Estimated by a model fitted to DFT

FeP$_2$ (010)/NaN$_3$ (01$\bar{1}$2) stack by surrogate r²SCAN+rVV10 => separation work 0.27 J m⁻²
Na (100)/TiC (100) stack by surrogate r²SCAN+rVV10 => separation work 0.86 J m⁻²